However they are worded, all statements below give machine-learned estimates of the named method's results, not calculations or measurements. Some random noise has been added.

The ML-HSE06 prediction for the defect binding energy (pair and separate parts all uncharged, positive means bound) of a single Sc adatom directly beside a vacancy left by a missing S atom in monolayer WS2 is 2.97 eV.
Here the association energy (energy released on pairing, with all species neutral) for the Pd adatom in the first coordination shell of an adsorbed Zr atom in monolayer MoS2 is given by ML-HSE06 as 1.7 eV.
For cubic BN containing one Li atom in an interstitial position and Ge at a site normally held by B as nearest neighbours, the ML-HSE06 pair stabilization energy (energy saved by combining two neutral defects into a neutral complex) is about 0.92 eV.
The predicted neutral complex binding energy for the first-neighbour pair formed by the As_S substitutional defect and the Bi-on-S substitution in monolayer WS2, using ML-HSE06, is 0.9 eV.
The ML-HSE06 number for the pairwise binding energy of substitutional La on the Zr site paired with substitutional Fe on the Hf site at nearest-neighbour distance in HfZrO4 (remark: all defects neutral) is 0.9 eV.
ML-HSE06 puts the pair binding strength (energy by which the neutral pair lies below its separate neutral constituents) for interstitial Ti in the first coordination shell of the Ti interstitial in Y2O3 (Ia-3) at 0.3 eV.
What does ML-HSE06 give for the neutral-pair binding energy of the Ca monovacancy and In at a site normally held by Ca on neighbouring sites in fluorite CaF2? about 6.3 eV.
The value we adopt for the ML-HSE06 complex binding energy (sum of the two neutral formation energies minus that of the neutral pair) of S occupying one O site next to substitutional S on the O site in Sc2O3 is -0.2 eV.
Based on ML-HSE06, the defect binding energy (pair and separate parts all uncharged, positive means bound) for a pair of adjacent defects in C (Fd-3m) comprising substitutional Au on the C site and Ca on the C sublattice is estimated at 3.02 eV.
For reference, the ML-HSE06 pairwise binding energy for a defect pair in rutile GeO2 with a single O interstitial next to C at a site normally held by Ge (remark: all defects neutral) is 1.23 eV.
Here the association energy (energy released on pairing, with all species neutral) for a defect pair in zinc-blende CdTe with interstitial Pd next to a vacancy on the Cd sublattice is given by ML-HSE06 as about 2.00 eV.
ML-HSE06 | the Sc interstitial paired with the Co_i defect at nearest-neighbour distance in La2O3 | complex binding energy (sum of the two neutral formation energies minus that of the neutral pair) | 1.6 eV
The ML-HSE06 data give the binding energy (neutral pair relative to its separate neutral parts, positive if bound) for wurtzite ZnO containing interstitial Li and S substituting for O as nearest neighbours as 0.0 eV.
The ML-HSE06 result for the pair binding energy of the Nb interstitial in the first coordination shell of Al at an interstitial site in zinc-blende InP (remark: all defects neutral) is 0.6 eV.
Our ML-HSE06 estimate of the binding energy for a complex of substitutional Cu on the Al site and the La_Al substitutional defect at nearest-neighbour separation in Al2O3 (C2/m) (remark: all defects neutral) is 0.4 eV.
